Machine-learning estimates, not calculations

compound & space group & case & method & result \\
\hline
ZrO2 & - & Re_Zr–V_Zr complex [-1], tetragonal & ML-predicted HSE06 & diffusion barrier 3.51 eV \\
SiC & F-43m & 0 state of vacancy-assisted Ru on C sites (with V_C), 3C & estimated HSE06 & rate-limiting migration barrier 5.41 eV \\